ML estimates for materials that may not exist

1. Sc<sub>2</sub>Ga<sub>7</sub>Ge<sub>2</sub>RuPt<sub>2</sub> (I-42m): ML-r²SCAN total density of states (TDOS) at E<sub>F</sub> 0.365 per eV per atom
2. NiRhPtAl (Im-3m): ML-r²SCAN total density of states (TDOS) at E<sub>F</sub> 0.70 per eV per atom